Machine-learning estimates, not calculations

Q: What does ML-HSE06 give for Ga_B–Na_B in cubic BAs?
A: The pair binding energy (energy released on pairing) for neutral pair from neutral constituents is 0.26 eV.

Q: What does surrogate HSE06 give for Hf_Ga–Mn_i in α-GaN?
A: The pair binding energy (energy released on pairing) for Hf_Ga^+ + Mn_i^0 + e⁻ ⇌ (Hf_Ga-Mn_i)^0 is 0.34 eV.

Task: estimate the ML-HSE06 result for Ba_Cd–Va_Cd in cubic CdTe (remark: shallow levels aren't counted).
Answer: trap level Et − Ev (0/2-) 0.68 eV

Q: What does ML-estimated r²SCAN give for interstitial vanadium diffusion in hexagonal La2O3 (q = 0)?
A: The migration barrier is 1.24 eV.

Task: estimate the ML-estimated HSE06 result for Li_Al–Al_i in wurtzite AlN (remark: shallow levels aren't counted).
Answer: trap level Et − Ev (+/0) 4.7 eV

Q: What does ML-predicted r²SCAN give for Br_i migration in fluorite-type CaF2 (q = -1)?
A: The migration barrier is 0.73 eV.

Task: estimate the ML-estimated HSE06 result for Co_i–F_i in zircon-type ZrSiO4.
Answer: pair binding energy (energy released on pairing) for Co_i^+ + F_i^- ⇌ (Co_i-F_i)^0 0.77 eV

Task: estimate the ML-estimated HSE06 result for Al_Ga–P_In in CuAu-I ordered In0.5Ga0.5As (P-4m2) (compositionally ordered alloy).
Answer: pair binding energy (energy released on pairing) for Al_Ga^0 + P_In^0 ⇌ (Al_Ga-P_In)^0 0.14 eV